* Na$_{3}$Y$_{2}$ScS$_{6}$ (C2/m), (110) face: ML-r2SCAN+rVV10 surface energy 0.80 J/m^2
* La3Lu5Pt4 (Pm), (10-1) surface: ML-r2SCAN surface energy 1.04 J/m^2
* Ta$_{3}$Nb$_{3}$AlCr$_{5}$ (I4mm), (213) face: ML-r2SCAN surface energy 2.68 J/m^2
* V$_{3}$MnFe$_{8}$Ga$_{4}$ (Pm-3m), (310) face: ML-r2SCAN+rVV10 surface energy 2.61 J/m^2
* NdCo9Si4(1 0 1) (I4/mcm): ML-r2SCAN surface energy 2.23 J/m^2
* SrZr4O (C2/c), (40-1) surface: ML-r2SCAN surface energy 1.18 J/m^2
* Sb$_{3}$BO$_{6}$ (Pnma), (110) face: ML-r2SCAN surface energy 0.17 J/m^2
* AlTiTaO$_{6}$ (P-31c), (11-20) face: ML-r2SCAN surface energy 1.29 J/m^2
* La$_{3}$AsO (Pm-3m), (111) face: ML-r2SCAN+rVV10 surface energy 0.96 J/m^2
* Ce$_{2}$MgZr$_{5}$N$_{10}$ (Cm), (11-1) face: ML-r2SCAN surface energy 1.49 J/m^2
* Y$_{2}$TiTl$_{2}$SiO$_{8}$ (P2$_{1}$/m), (001) face: ML-r2SCAN+rVV10 surface energy 0.45 J/m^2
* Ac$_{4}$As$_{3}$S (Cmmm), (100) face: ML-r2SCAN surface energy 0.62 J/m^2